Estimated by a model fitted to DFT

α-cristobalite-type SiO2(001) covered by CoAl(110) was studied in ML-r²SCAN+rVV10 (remark: this method failed a lab check: a work of adhesion's change between two substrates), where its separation work equals 2.09 J m⁻².
the tetragonal ThOS(001)/cubic CoAl2O4(100) interface was studied in ML-r²SCAN+rVV10, where its ideal work of separation (W_sep) equals 2.24 J m⁻².
the δ-Ni2Si(100)/orthorhombic LiC(011) interface was studied in ML-r²SCAN+rVV10 (remark: this method failed a lab check: work of separation), where its ideal work of separation (W_sep) equals 2.66 J m⁻².
Within ML-r²SCAN+rVV10, the fluorite-type NiSi2(111)/rhombohedral NaNO3(0001) interface (remark: this method failed a lab check: work of separation) is found to have an ideal work of separation (W_sep) of 1.14 J m⁻².
the orthorhombic Ca3VN3(010)/rhombohedral ZnGeO3(0001) interface was studied in ML-r²SCAN+rVV10, where its ideal work of separation (W_sep) equals 2.03 J m⁻².
Within ML-r²SCAN+rVV10, the A-type Nd2O3(0001)/cubic Li2S(111) interface is found to have an ideal work of separation (W_sep) of 1.37 J m⁻².
Within ML-r²SCAN+rVV10, the fcc Cu(100)/tetragonal Pd4Se(100) interface is found to have an ideal work of separation (W_sep) of 3.59 J m⁻².
the orthorhombic Cr3C2(001)/orthorhombic RbO(011) interface was studied in ML-r²SCAN+rVV10 (remark: this method failed a lab check: work of separation), where its ideal work of separation (W_sep) equals 0.58 J m⁻².
Within ML-r²SCAN+rVV10, the rhombohedral LaCuO3(01-12)/scheelite CaWO4(001) interface (remark: this method failed a lab check: work of separation) is found to have an ideal work of separation (W_sep) of 1.06 J m⁻².
the orthorhombic BaPdS2(110)/orthorhombic Ca2SnO4(010) interface was studied in ML-r²SCAN+rVV10, where its ideal work of separation (W_sep) equals 1.09 J m⁻².
the orthorhombic RbO(011)/rhombohedral InF3(01-12) interface was studied in ML-r²SCAN+rVV10, where its ideal work of separation (W_sep) equals 0.63 J m⁻².
Within ML-r²SCAN+rVV10, Pnma Ni2Ge(100) on Cmmm Nb5B6(010) is found to have an ideal work of separation (W_sep) of 4.14 J m⁻².
the cubic Si(100)/cubic Cu3NbSe4(100) interface was studied in ML-r²SCAN+rVV10, where its ideal work of separation (W_sep) equals 0.8 J m⁻².
the tetragonal CuAlSe2(110)/monoclinic PbTi3O7(001) interface was studied in ML-r²SCAN+rVV10, where its ideal work of separation (W_sep) equals 0.86 J m⁻².
Within ML-r²SCAN+rVV10, the orthorhombic PdSi(101)/CsCl-type SmRh(100) interface is found to have an ideal work of separation (W_sep) of 3.59 J m⁻².
the tetragonal ZrS(001)/NaTl-type LiGa(111) interface was studied in ML-r²SCAN+rVV10, where its ideal work of separation (W_sep) equals 0.78 J m⁻².
Within ML-r²SCAN+rVV10, the fcc Pd(100)/fluorite-type HgF2(100) interface (remark: this method failed a lab check: work of separation) is found to have an ideal work of separation (W_sep) of 1.95 J m⁻².
the trigonal PtSe2(0001)/hexagonal SrPd5(10-10) interface was studied in ML-r²SCAN+rVV10, where its ideal work of separation (W_sep) equals 1.41 J m⁻².
Within ML-r²SCAN+rVV10, the monoclinic Ni3Sn4(100)/orthorhombic Sr2Ge(001) interface (remark: this method failed a lab check: work of separation) is found to have an ideal work of separation (W_sep) of 1.8 J m⁻².
Within ML-r²SCAN+rVV10, Li(110) on Ni2B(112) (CuAl2 structure) (remark: this method has passed no lab check, and failed one on pairs that react) is found to have a separation work of 2.78 J m⁻².
the rhombohedral Sb(0001)/rhombohedral YI3(0001) interface was studied in ML-r²SCAN+rVV10 (remark: this method failed a lab check: work of separation), where its ideal work of separation (W_sep) equals 0.24 J m⁻².
the bcc Cs(110)/hexagonal Mg(0001) interface was studied in ML-r²SCAN+rVV10, where its ideal work of separation (W_sep) equals 0.47 J m⁻².
CdF2(110) covered by CuZn(110) was studied in ML-r²SCAN+rVV10 (remark: this method failed a lab check: a work of adhesion's change between two substrates), where its separation work equals 1.13 J m⁻².
Within ML-r²SCAN+rVV10, I4/m Nb5Se4(110) on P6/mmm TaB2(10-12) is found to have an ideal work of separation (W_sep) of 2.04 J m⁻².
Within ML-r²SCAN+rVV10, the cubic V3Sb(100)/orthorhombic V3B4(001) interface is found to have an ideal work of separation (W_sep) of 4.97 J m⁻².
the cubic CoAl(110)/rocksaline MgMoN2(0001) interface was studied in ML-r²SCAN+rVV10 (remark: this method failed a lab check: work of separation), where its ideal work of separation (W_sep) equals 2.06 J m⁻².
Within ML-r²SCAN+rVV10, P63/mmc Mg(0001) on Fd-3m YIr2(111) is found to have an ideal work of separation (W_sep) of 2.78 J m⁻².
Within ML-r²SCAN+rVV10, Fm-3m ScS(100) on Fm-3m Al(111) is found to have an ideal work of separation (W_sep) of 1.05 J m⁻².
Within ML-r²SCAN+rVV10, Pb-terminated PbTiO3(100) covered by Zn(0001) (remark: this method failed a lab check: a work of adhesion's change between two substrates) is found to have a separation work of 0.5 J m⁻².
the orthorhombic CuTe(001)/hexagonal Hf3Al3C5(0001) interface was studied in ML-r²SCAN+rVV10, where its ideal work of separation (W_sep) equals 1.48 J m⁻².
Within ML-r²SCAN+rVV10, the antifluorite K2Te(111)/orthorhombic BaTiO3(010) interface is found to have an ideal work of separation (W_sep) of 0.25 J m⁻².
the orthorhombic IrSi(011)/tetragonal CuInSe2(101) interface was studied in ML-r²SCAN+rVV10 (remark: this method failed a lab check: work of separation), where its ideal work of separation (W_sep) equals 1.35 J m⁻².